{"formula": "junction between In0.1875Al0.8125As0.375Sb0.625 and GaSb on InAs(001)", "xc": "ML-HSE06 + spin-orbit coupling", "remark": "this method failed a lab check", "VBO (In0.1875Al0.8125As0.375Sb0.625 relative to GaSb) [eV]": -0.55}